Machine-learning estimates, not calculations

P6/mmm YGa2(0001) on Fm-3m Rh(110) by estimated r2SCAN+rVV10 -> ideal work of separation 4.1 J/m^2
CaTi2O4(001) [Cmcm] on Co(110) [Fm-3m] by estimated r2SCAN+rVV10 -> ideal work of separation 2.45 J/m^2